Surrogate-model predictions

## polar orthorhombic HfO2, La on the Hf sublattice adjacent to one Cu atom in place of a host Hf atom
ML-predicted HSE06 results
binding energy (positive if they attract) (Cu_Hf(-2) + La_Hf(-1) → Cu_Hf–La_Hf(-3)): 0.18 eV

## silicon, S-on-Si substitution and an interstitial Co atom on neighbouring sites
ML-predicted HSE06 results
E_B (neutral): 0.98 eV